Surrogate-model predictions for known or invented materials (not simulated directly)

ML-r2SCAN+rVV10 with HSE06 band edges run on I4/mmm NbPd3(001) on Ia-3 AgSbF6(110) (remark: this method failed a lab check) finished: φBn = 0.41 eV
ML-r2SCAN+rVV10 with HSE06 band edges run on Cmcm TiSi2(010) on Pnma Sb2Se3(100) (remark: this method failed a lab check) finished: φBn = 0.41 eV
ML-r2SCAN+rVV10 with HSE06 band edges run on Fm-3m Rh(111) on R-3c LaAlO3(0001) (remark: this method failed a lab check) finished: φBn = 1.86 eV
ML-r2SCAN+rVV10 with HSE06 band edges run on tetragonal InGaP2(001) [zincblende (100)] covered by hexagonal Hf(10-11) (remark: this method failed a lab check) finished: φBn = 0.89 eV
ML-r2SCAN+rVV10 with HSE06 band edges run on monoclinic BiO2(100) covered by α2-Ti3Al(10-10) (remark: this method failed a lab check) finished: φBn = 0.27 eV
ML-r2SCAN+rVV10 with HSE06 band edges run on C-type Gd2O3(110) covered by fcc Pd(111) (remark: this method failed a lab check; 4f levels left out) finished: φBn = 2.73 eV
ML-r2SCAN+rVV10 with HSE06 band edges run on chalcopyrite ZnSnSb2(110) covered by δ-Ni2Si(001) (remark: this method failed a lab check) finished: φBn = 0.22 eV
ML-r2SCAN+rVV10 with HSE06 band edges run on monoclinic Bi2Se3O10(110) covered by tetragonal Ni2B(110) (remark: this method failed a lab check) finished: φBn = 1.60 eV
ML-r2SCAN+rVV10 with HSE06 band edges run on trigonal SiO2(01-11) covered by CrB-type TaB(111) (remark: this method failed a lab check) finished: φBn = 3.21 eV
ML-r2SCAN+rVV10 with HSE06 band edges run on orthorhombic PdF4(100) covered by cubic YH2(111) (remark: this method failed a lab check) finished: φBn = 1.07 eV
ML-r2SCAN+rVV10 with HSE06 band edges run on cubic SrSe(100) covered by orthorhombic TiSi(210) (remark: this method failed a lab check) finished: φBn = 1.08 eV
ML-r2SCAN+rVV10 with HSE06 band edges run on cubic Li3Sb(100) covered by cubic HoTe(100), fit 3 (remark: this method failed a lab check; 4f levels left out) finished: φBn = 0.72 eV
ML-r2SCAN+rVV10 with HSE06 band edges run on orthorhombic La2TiO5(001) covered by hexagonal TaSi2(0001) (remark: this method failed a lab check) finished: φBn = 1.11 eV
ML-r2SCAN+rVV10 with HSE06 band edges run on rhombohedral YOF(0001) covered by bcc V(100), fit 2 (remark: this method failed a lab check) finished: φBn = 1.75 eV
ML-r2SCAN+rVV10 with HSE06 band edges run on chalcopyrite CuInTe2(001) covered by cubic Sc3InN(100) (remark: this method failed a lab check) finished: φBn = 0.55 eV
ML-r2SCAN+rVV10 with HSE06 band edges run on orthorhombic Sr2SnS4(010) covered by fcc Cu(100) (remark: this method failed a lab check) finished: φBn = 1.14 eV